At the ML-r2SCAN level, the InGaAs₂(110)–NiSi interface shows a specific interface energy γi of 1.2 J m⁻². According to ML-r2SCAN, ZrPt3 on α-Ga2O3(0001) has a specific interface energy γi of 0.6 J m⁻². At the ML-r2SCAN level, the AlGaN₂(0001̄)–NbZn₃ interface shows a specific interface energy γi of 1.3 J m⁻². At the ML-r2SCAN level, the CdZnTe₂(001)–PtIn₂ interface shows a specific interface energy γi of 0.7 J m⁻². According to ML-r2SCAN, the AlGaSb₂(110)–YRh₅ interface has a specific interface energy γi of -1.1 J m⁻². According to ML-r2SCAN, the InGaP₂(110)–TiNiGa interface has a specific interface energy γi of 0.5 J m⁻². At the ML-r2SCAN level, the In₂AsP(001)–Zn interface shows a specific interface energy γi of 0.5 J m⁻². According to ML-r2SCAN, the AlN(0001)–AuGa₂ interface has a specific interface energy γi of 1.7 J m⁻². According to ML-r2SCAN, the β-Ga₂O₃(100)–TaCr₂ interface has a specific interface energy γi of -0.5 J m⁻². According to ML-r2SCAN, the Ge(111)–PtBi₂ interface has a specific interface energy γi of 0.5 J m⁻². According to ML-r2SCAN, the β-Ga₂O₃(001)–Rh₂Ge interface has a specific interface energy γi of 1.7 J m⁻². According to ML-r2SCAN, the InP(100)–Nb₃Os interface has a specific interface energy γi of 0.1 J m⁻². At the ML-r2SCAN level, the GaP(110)–PdSb₂ interface shows a specific interface energy γi of 0.9 J m⁻². At the ML-r2SCAN level, the GaP(100)–ZrRh₃ interface shows a specific interface energy γi of -0.2 J m⁻². At the ML-r2SCAN level, the GaSb(110)–Ho interface shows a specific interface energy γi of -2.6 J m⁻². At the ML-r2SCAN level, the 4H-SiC(0001̄)–MgGa₂ interface shows a specific interface energy γi of 1.4 J m⁻². At the ML-r2SCAN level, the GaSb(100)–ScAg₄ interface shows a specific interface energy γi of 0.3 J m⁻². At the ML-r2SCAN level, the Si(111)–CuAl₂ interface shows a specific interface energy γi of 0.9 J m⁻². At the ML-r2SCAN level, the InP(110)–PtSn interface shows a specific interface energy γi of 0.7 J m⁻². At the ML-r2SCAN level, the BAs(110)–TaAl₃ interface shows a specific interface energy γi of 1.5 J m⁻². At the ML-r2SCAN level, the ZnO(101̄0)–Ti₅Si₃ interface shows a specific interface energy γi of -0.6 J m⁻². At the ML-r2SCAN level, the SiGe(100)–Ti₃Pd₅ interface shows a specific interface energy γi of 0.0 J m⁻². At the ML-r2SCAN level, ErSb on AlGaN2(0001) shows a specific interface energy γi of 0.6 J m⁻². According to ML-r2SCAN, Hf5Si3 on H-terminated diamond(001) has a specific interface energy γi of 2.2 J m⁻². According to ML-r2SCAN, the β-Ga₂O₃(2̄01)–LaSi₂ interface has a specific interface energy γi of -3.3 J m⁻². According to ML-r2SCAN, the AlSb(110)–Yb interface has a specific interface energy γi of -1.8 J m⁻². At the ML-r2SCAN level, Ti2AlC on 4H-SiC(000-1) shows a specific interface energy γi of -1.1 J m⁻². At the ML-r2SCAN level, the GaN(0001)–Ni₃B interface shows a specific interface energy γi of 1.9 J m⁻². According to ML-r2SCAN, Ni5Ga3 on BP(001) has a specific interface energy γi of 1.2 J m⁻². According to ML-r2SCAN, α-FeSi2 on ZnO(0001) has a specific interface energy γi of -2.1 J m⁻². At the ML-r2SCAN level, the CdS(0001)–CoAl interface shows a specific interface energy γi of 0.8 J m⁻². At the ML-r2SCAN level, the ZnO(0001̄)–Gd₃Si₅ interface shows a specific interface energy γi of -3.7 J m⁻².